## ML WSi2N4 on a Nb(110) electrode
ML-r²SCAN+rVV10 results
unrelaxed work of separation W_sep: 0.5 J m⁻²

## ML BiOCl on a ZrTe2 electrode
ML-r²SCAN+rVV10 results
unrelaxed work of separation W_sep: 0.2 J m⁻²

## ML MoS2 on a Pd(110) electrode
ML-r²SCAN+rVV10 results
unrelaxed work of separation W_sep: 1.7 J m⁻²

## monolayer ZrS3 on TiN(110)
ML-r²SCAN+rVV10 results
unrelaxed work of separation W_sep: 2.9 J m⁻²

## monolayer ZrS2 on Sn(100)
ML-r²SCAN+rVV10 results
unrelaxed work of separation W_sep: 0.5 J m⁻²

## ML MoSSe (Se side down) on a graphite electrode
ML-r²SCAN+rVV10 results
unrelaxed work of separation W_sep: 0.3 J m⁻²

## monolayer MoSe2 on ZrN(100)
ML-r²SCAN+rVV10 results
unrelaxed work of separation W_sep: 1.1 J m⁻²

## ML WS2 on a Bi(01-12) electrode
ML-r²SCAN+rVV10 results
unrelaxed work of separation W_sep: 0.3 J m⁻²